Estimates, from a fitted model

compound | ML-estimated conduction-band effective mass [m₀]
KCsS | 0.361
Mg3InGaO6 (magnesium indium gallium oxide) | 0.333
Ba2YZn4P5 (barium yttrium zinc phosphide) | 0.408
O0.84S0.16 | 2.35
Na4VN3 (sodium vanadium nitride) | 1.33
Y2BeS4 (yttrium beryllium sulfide) [Pnma] | 0.85
CsVSe3 (cesium vanadium selenide) | 2.66
Pb0.9Sn0.1S (lead tin sulfide) | 0.107
SrZrSe3 (strontium zirconium selenide) | 0.51
GeN | 0.445
I0.9Pt0.1 | 0.472
Tb3AlS6 [Cmc21] | 0.77
BiGaPt2O5 (bismuth gallium platinum oxide) | 0.82
Zn2CdSbAs | 0.124
C0.95Cu0.05 [P63/mmc] | 0.90
LiSe2Ta | 0.56
MoAsO5 | 2.34
RbHSe (rubidium hydrogen selenide) | 0.367
Zn(BeAs)2 | 0.327
Pb0.6Sn0.4Se | 0.055